# Surrogate-model predictions for materials that may not exist (not first-principles results)

We ran ML-HSE on monoclinic BaCaNiWO6 in Pc, monoclinic and found that its estimated band gap is 4.42 eV.